Formula, Functional, Interfacial energy [J m⁻²]
"Hf₅Si₃/Si(111) interface, with N segregated at the interface", ML-DFT-r2SCAN, 0.32
Ti₅Si₃/ZnS(001) interface, ML-DFT-r2SCAN, 0.24
MgRh on AlAs(001), ML-DFT-r2SCAN, 0.28
Au₂Ga/AlGaAs₂(110) interface, ML-DFT-r2SCAN, 0.53
PtBi/AlN(0001) interface, ML-DFT-r2SCAN, 1.99
"CaPb3 on Si(111), with segregated N", ML-DFT-r2SCAN, 0.10
PdCu₃/Ge(111) interface, ML-DFT-r2SCAN, 0.39
GdB₂/ZnS(001) interface, ML-DFT-r2SCAN, -0.71